Estimates from a network trained on simulations for possibly hypothetical materials (not simulated directly)

With ML-r2SCAN meta-GGA, we obtain for RbLa3Zr4Sb2U2O24 [P1, no. 1] a bulk modulus of 96 GPa.